Estimated by a model fitted to DFT

Crystal  Case  Functional  Remark  (+/2+) double donor level above the valence band [eV]
monoclinic HfO2  rhenium–yttrium complex (Re_Hf–Y_Hf)  estimated HSE06  shallow levels aren't counted  2.09